Approximate values: calculated results with some random noise added.

At the approximate r2SCAN+rVV10 with HSE06 band edges level, the conduction band offset ΔE<sub>c</sub> (positive if lower in the substrate) for Fm-3m CdO(100) on I-42d AgAlTe2(101) is -2.43 eV.
The approximate r2SCAN+rVV10 with HSE06 band edges functional places the φ<sub>Bn</sub> for the Ag(110) (Fm-3m)/Lu<sub>2</sub>O<sub>3</sub>(110) (Ia-3) interface (remark: this method failed a lab check: a barrier's change between two metals on one substrate) at about 2.92 eV.
The value we adopt for the approximate HSE06 E<sub>rel</sub> (As site, Al<sub>0.5</sub>Ga<sub>0.5</sub>As interior, main interface site = 0) of Al<sub>0.5</sub>Ga<sub>0.5</sub>As on (001) GaAs with Bi substitution for As at the interface (sheet concentration of 1.56×10¹⁴ atoms/cm²) is about 0.14 eV.
Using approximate r2SCAN (Ansatz, relaxing), we find that the ΔE<sub>seg</sub> per defect for a Σ3(111) grain boundary in Cu with C in hole 3 and its roomy atom taken out and its tight atom taken out, in a 3-fold cell is -0.6 eV.
Property: ΔE<sub>m</sub> for 3D migration; system: Cu migration by the interstitial mechanism in TiO2 (I41/amd, anatase, charge +1); approximate HSE06 value: about 0.81 eV.
Modelling N on the O site paired with N on the O site (N<sub>O</sub>–N<sub>O</sub>) in rutile GeO<sub>2</sub> (#136) with approximate HSE06, one finds that the association energy (neutral defects, positive if bound) is -0.21 eV.
Property: E<sub>rel</sub> (Si site, Si<sub>0.5</sub>Ge<sub>0.5</sub> interior, main interface site = 0); system: Bi replacing Ge or Si at the interface between Si<sub>0.5</sub>Ge<sub>0.5</sub> and the Si(001) substrate (sheet concentration of 1.69×10¹⁴ atoms/cm²) (remark: the alloy is an ordered stand-in); approximate r2SCAN value: 0.1 eV.
For reference, the approximate r2SCAN+rVV10 unrelaxed work of separation W<sub>sep</sub> for h-BN monolayer/graphite is about 0.3 J m-2.
Evaluating the valence band offset ΔE<sub>v</sub> (positive if lower in the second layer) for Si0.90625Ge0.09375/Si0.6875Ge0.3125 on Si(110) with approximate HSE06 + SOC gives -0.21 eV.
Approximate HSE06 puts the E<sub>CBM</sub> - E(−/2−) for the Ga vacancy paired with Si on the Ga site (V<sub>Ga</sub>–Si<sub>Ga</sub>) in ZB GaAs at about 1.36 eV.
Method: approximate r2SCAN+rVV10 with HSE06 band edges; property: valence band offset ΔE<sub>v</sub> (positive if lower in the top layer); structure: LaOBr on MoSe2 (remark: this method failed a lab check: barrier for holes); value: about 2.76 eV.
